# Surrogate-model predictions for possibly hypothetical materials (not calculations)

formula & symmetry & theory & remark & result \\
\hline
N-terminated diamond(001) covered by IrSn & - & ML-r2SCAN with HSE06 band edges & this method failed a lab check & Ec − EF at the interface 3.4 eV \\
OsAs2Se & No. 1 & ML-r²SCAN & - & bulk modulus K 129 GPa \\